A fitted model's guesses for possibly hypothetical materials.

| Crystal | Space group | System | Functional | Result |
|---|---|---|---|---|
| hexagonal Zr4GaC2Bi | P-6m2 | - | ML-r2SCAN meta-GGA | daylight through a 10 nm film 30.0 % |
| tetragonal Pd6TiGe | P4/mmm | - | ML-r2SCAN meta-GGA | daylight through a 10 nm film 11.0 % |
| rhombohedral CaSn2Sb2(01-12) | R-3m | - | ML-r²SCAN+rVV10 | tensile surface stress averaged over directions 0.39 N/m |
| tetragonal W2Pt2Zr | P4/mbm | - | ML-r2SCAN meta-GGA | Debye temperature 326 K |
| triclinic CuHf4N10H10Br2 | P-1 | - | ML-r²SCAN+rVV10 | elastic constant (C66) 26.9 GPa |
| triclinic Al3Si6Ag2As9 | P1 | - | ML-r²SCAN shifted to the HSE06 gap | refractive index at 589 nm 4.19 |
| HoPtAl | Pnma | - | ML-r2SCAN meta-GGA | daylight through a 10 nm film 29.4 % |
| Ba2GdBr7 | P21/c | (001) surface | ML-r²SCAN+rVV10 | filled surface states above valence top 0.232 eV |